Estimates, from a fitted model

# ML-estimated band gap [eV]; ML-estimated formation enthalpy [eV atom⁻¹]; ML-estimated bulk modulus [GPa]
Zn0.99In0.01Se 2.68 -0.9 63
Cu₂Ga₂O₅Se₂Sr₃ 2.23 -2.1 90
CaK₂O₄Si 5.47 -2.8 61
CoN₂S₂Ti₂ 0.69 -1.2 120
CuTi₁.₆Fe₀.₄S₄ 0.36 -1.1 90
Li0.4Cu1.6ZnSnS4 1.58 -0.68 64
GeS0.1Se0.9 1.21 -0.28 36
Gd₃Sc₂Al₂.₂₅In₀.₇₅Se₁₂ 1.54 -1.6 61
Mg₃Sb₀.₁₆Bi₁.₈₄ 0.16 -0.34 40
Li2Sn2Hg3O8 2.81 -1.4 90
LaO₂V 0.79 -2.9 120
Ca₀.₅Sr₀.₅O 6.12 -3.2 100
orthorhombic K₀.₂₅Rb₀.₇₅CuZrS₃ (Cmcm, orthorhombic) 1.43 -1.4 44
BaAg2SiSe4 1.79 -0.9 42
GeLa₂MgS₆ 2.46 -1.7 65
Si0.67Ge0.33O2 7.22 -2.8 43
CdTe0.03Se0.97 1.69 -0.72 52
Co₂H₄Pt₃S₁₂Ta₂ 1.15 -0.54 37
BaIn2PdO5 1.83 -1.9 130
OS₁₄Y₁₀ 2.81 -2.5 80
Al₃Bi₂PbTe 0.55 -0.20 41
K₆Ta₁.₆Nb₂.₄S₂₅ 1.97 -0.9 19
Ca3Sn4P2O16 4.95 -2.6 110
CdSe0.7Te0.3 1.48 -0.66 50